- MgMnScO$_4$ (No. 166): ML-r2SCAN+U hole eff. mass 3.9 m0
- Ti2TcO6 (P2/m): ML-r²SCAN hole eff. mass 3.11 m0
- Ca5MgMnZnO9 (P2_1, monoclinic): ML-r²SCAN hole eff. mass 6.1 m0
- Lu2MoO6 (P1): ML-r²SCAN hole eff. mass 5.1 m0
- lead zirconate (PbZrO$_3$) (No. 9): ML-r²SCAN hole eff. mass 1.48 m0
- SrCuTeF (No. 129): ML-r²SCAN hole eff. mass 0.70 m0
- C$_8$H$_{15}$IFAsO$_4$ (No. 156): ML-r2SCAN+rVV10 hole eff. mass 8.9 m0
- Sr$_7$Ni$_2$Te$_2$PbO$_{18}$ (No. 149): ML-r2SCAN+U hole eff. mass 7.1 m0